Output of a DFT surrogate for possibly hypothetical materials

NdGeC6 (space group R-3m) by ML-DFT-r2SCAN (remark: probably metallic, and in good metals electrons carry most of the heat) -> amorphous limit of the lattice thermal conductivity 1.33 W m-1 K-1
Eu4OBr6 (space group P6_3mc) by ML-r2SCAN+rVV10 -> amorphous limit of the lattice thermal conductivity 0.385 W m-1 K-1
Ni6TiSc5 (space group Immm) by ML-DFT-r2SCAN (remark: probably metallic, and in good metals electrons carry most of the heat) -> amorphous limit of the lattice thermal conductivity 1.05 W m-1 K-1
Ni3Zr4P6O24 (space group P6_3/m) by ML-r2SCAN+U -> amorphous limit of the lattice thermal conductivity 1.48 W m-1 K-1
CoZr3 (space group P-4m2) by ML-DFT-r2SCAN (remark: probably metallic, and in good metals electrons carry most of the heat) -> amorphous limit of the lattice thermal conductivity 0.652 W m-1 K-1
Gd3TiO6 (space group P2/c) by ML-DFT-r2SCAN -> amorphous limit of the lattice thermal conductivity 1.05 W m-1 K-1
C12H10CuN2O6 (space group Cc) by ML-r2SCAN+rVV10 -> amorphous limit of the lattice thermal conductivity 1.15 W m-1 K-1
Na4SbC2Bi (space group P-6m2) by ML-DFT-r2SCAN (remark: probably metallic, and in good metals electrons carry most of the heat) -> amorphous limit of the lattice thermal conductivity 0.519 W m-1 K-1
MnCr2Ti3B4 (space group Amm2) by ML-DFT-r2SCAN (remark: probably metallic, and in good metals electrons carry most of the heat) -> amorphous limit of the lattice thermal conductivity 2.49 W m-1 K-1
Pb2AgGeSe4 (space group I-42m) by ML-r2SCAN+rVV10 (remark: probably metallic, and in good metals electrons carry most of the heat) -> amorphous limit of the lattice thermal conductivity 0.340 W m-1 K-1
Pt7InGe2Bi2 (space group P-1) by ML-DFT-r2SCAN (remark: probably metallic, and in good metals electrons carry most of the heat) -> amorphous limit of the lattice thermal conductivity 0.517 W m-1 K-1
Sn2Au2Li (space group Pmmn) by ML-DFT-r2SCAN (remark: probably metallic, and in good metals electrons carry most of the heat) -> amorphous limit of the lattice thermal conductivity 0.449 W m-1 K-1